* Tb (10-10)/KMgF3 (100) stack, fit 2: ML-r2SCAN+rVV10 with HSE06 band edges (remark: this method failed a lab check; 4f levels left out) electron barrier 2.43 eV
* WC (10-11)/YOF (0001) stack: ML-r2SCAN+rVV10 with HSE06 band edges (remark: this method failed a lab check) electron barrier 2.15 eV
* Cu (111)/BeO (10-10) stack: ML-r2SCAN+rVV10 with HSE06 band edges (remark: this method failed a lab check) electron barrier 5.12 eV
* Ba3SnO (100)/tetragonal ZrO2 (100) stack: ML-r2SCAN+rVV10 with HSE06 band edges (remark: this method failed a lab check) electron barrier 1.30 eV
* NbAs (001)/Li2AgSb (110) stack: ML-r2SCAN+rVV10 with HSE06 band edges (remark: this method failed a lab check) electron barrier 0.81 eV
* ZrPtGe (001)/K2S3 (010) stack: ML-r2SCAN+rVV10 with HSE06 band edges (remark: this method failed a lab check) electron barrier 0.53 eV
* ZrIr3 (100)/SrGeTeO6 (0001) stack: ML-r2SCAN+rVV10 with HSE06 band edges (remark: this method failed a lab check) electron barrier 0.82 eV
* W2C (010)/BeSiN2 (010) stack: ML-r2SCAN+rVV10 with HSE06 band edges (remark: this method failed a lab check) electron barrier 3.22 eV
* TiN (100)/SrO (100) stack, fit 2: ML-r2SCAN+rVV10 with HSE06 band edges (remark: this method failed a lab check) electron barrier 1.29 eV
* LaGa2 (0001)/LaOBr (001) stack: ML-r2SCAN+rVV10 with HSE06 band edges (remark: this method failed a lab check) electron barrier 0.59 eV
* CoSi2 (111)/BiOF (001) stack: ML-r2SCAN+rVV10 with HSE06 band edges (remark: this method failed a lab check) electron barrier 0.41 eV
* Sr3SnO (110)/cubic ZnS (110) stack: ML-r2SCAN+rVV10 with HSE06 band edges (remark: this method failed a lab check) electron barrier 0.73 eV
* I4/mmm In(101) on I-42m Cu2CdGeTe4(110): ML-r2SCAN+rVV10 with HSE06 band edges (remark: this method failed a lab check) electron barrier 0.20 eV
* Co2MnSi (110)/LaCuOS (102) stack, fit 3: ML-r2SCAN+rVV10 with HSE06 band edges (remark: this method failed a lab check) electron barrier 1.68 eV
* WB (112)/Ag2SO4 (011) stack: ML-r2SCAN+rVV10 with HSE06 band edges (remark: this method failed a lab check) electron barrier 1.16 eV
* NbRh3 (110)/RbO (011) stack: ML-r2SCAN+rVV10 with HSE06 band edges (remark: this method failed a lab check) electron barrier 1.92 eV
* Th (100)/Sr2ZnN2 (001) stack: ML-r2SCAN+rVV10 with HSE06 band edges (remark: this method failed a lab check) electron barrier 0.31 eV
* Co2FeAl (110)/CuGaO2 (01-12) stack: ML-r2SCAN+rVV10 with HSE06 band edges (remark: this method failed a lab check) electron barrier 0.97 eV
* PdSi (101)/XeF2 (101) stack: ML-r2SCAN+rVV10 with HSE06 band edges (remark: this method failed a lab check) electron barrier 1.16 eV
* Hf2Te (001)/ScN (100) stack, fit 2: ML-r2SCAN+rVV10 with HSE06 band edges (remark: this method failed a lab check) electron barrier -0.14 eV
* Bi4Se3 (0001)/TiO2 (112) [I4_1/amd] stack: ML-r2SCAN+rVV10 with HSE06 band edges (remark: this method failed a lab check) electron barrier 0.25 eV
* Fd-3m LaRh2(100) on Cmc21 Bi2GeO5(100): ML-r2SCAN+rVV10 with HSE06 band edges (remark: this method failed a lab check) electron barrier 0.80 eV
* Pt2Si (101)/Sr3Ti2O7 (001) stack: ML-r2SCAN+rVV10 with HSE06 band edges (remark: this method failed a lab check) electron barrier 1.16 eV
* ThRh3 (100)/BaCu2O2 (001) stack, fit 2: ML-r2SCAN+rVV10 with HSE06 band edges (remark: this method failed a lab check) electron barrier 0.63 eV